Rough figures, taken from calculations and perturbed at random

approximate HSE06 gives Be on Ga's site next to P on N's site in wurtzite GaN (remark: Be_Ga–P_N can rearrange into a lower defect) a reaction energy gain for Be_Ga(-1) + P_N(0) → Be_Ga–P_N(-1) of 0.79 eV.
approximate HSE06 predicts that Nb on Hf's site next to interstitial H in monoclinic HfO2 has a complex binding energy with E_F at the host's own trapped hole's level of 0.08 eV.